ML-r²SCAN gives Si3O3N2 [Cmcm] an optical dielectric constant of 3.06.
ML-r²SCAN predicts that Rb2BaSc2In2O11 [P21] has a r2SCAN high-frequency relative permittivity of 3.57.
ML-HSE gives Ba2Sr2Nb2O9 [P4/ncc] an optical dielectric constant of 3.79.
ML-HSE06, on the structure from r2SCAN+U gives FePaO4 [P-1] an optical dielectric constant of 5.30.
ML-HSE predicts that HfZnN2 [P-1] has an optical dielectric constant of 6.83.
ML-r²SCAN gives SrCaNbN3 [P2] a r2SCAN high-frequency relative permittivity of 5.74.
ML-HSE gives HoCd2NbO6 [P21] an optical dielectric constant of 4.47.
ML-HSE gives LaAlO3 [P4mm] an optical dielectric constant of 4.13.
ML-r²SCAN gives KZn(GaH4)3 [Cm] an optical dielectric constant of 2.71.
ML-r2SCAN+U and HSE06 gives MnGaGeO5 [Pnnm] an optical dielectric constant of 3.47.
ML-r2SCANh predicts that Ba5LaNpFeSbO13 [P-1] has an optical dielectric constant of 4.07.
ML-HSE predicts that Cs2In2B2P4O16(OH)2 [P-1] has an optical dielectric constant of 2.54.
ML-HSE gives MnGa2MoO8 [Cmmm] an optical dielectric constant of 5.98.
ML-HSE predicts that CsBaPS4 [Pnma] has an optical dielectric constant of 3.84.
ML-r2SCAN+rVV10 and HSE06 predicts that Cs3AuCl2 [Immm] has an optical dielectric constant of 2.87.
ML-r²SCAN predicts that C11H19NO6 [P-1] has an optical dielectric constant of 2.45.
ML-HSE predicts that BaHgGeSe4 [P21/c] has an optical dielectric constant of 6.26.
ML-r²SCAN gives BaSrMo4Pb2O16 [P-1] an optical dielectric constant of 4.00.
ML-HSE predicts that BaMnAs2O5 [R3c] has an optical dielectric constant of 3.38.
ML-r²SCAN gives ZrTiSi4N8 [P21] a r2SCAN high-frequency relative permittivity of 5.80.
ML-HSE predicts that K9Li3U3NiO15 [C2] has an optical dielectric constant of 3.15.
ML-r²SCAN predicts that SrLa2O4 [Fd-3m] has an optical dielectric constant of 3.65.
ML-HSE predicts that Ba2O3 [Cmcm] has an optical dielectric constant of 3.58.
ML-r²SCAN predicts that K3DyV2O8 [P-3m1] has an optical dielectric constant of 3.15.
ML-r²SCAN predicts that Ba2Ta2O7 [P1] has an optical dielectric constant of 4.35.
ML-r²SCAN predicts that AlSiCN [P3m1] has a r2SCAN high-frequency relative permittivity of 5.28.
ML-HSE gives ZnMnTeO6 [P321] an optical dielectric constant of 4.77.
ML-r²SCAN gives FeAlF6 [Cc] an optical dielectric constant of 2.36.
ML-r2SCANh gives PdP2 [P41212] an optical dielectric constant of 17.4.
ML-HSE predicts that CdSeO4 [Pnma] has an optical dielectric constant of 2.99.
ML-HSE gives Na8MoIrO10 [C2/c] an optical dielectric constant of 3.66.
ML-HSE06, on the structure from r2SCAN+U predicts that gamma-Co2SiO4 has an optical dielectric constant of 3.79.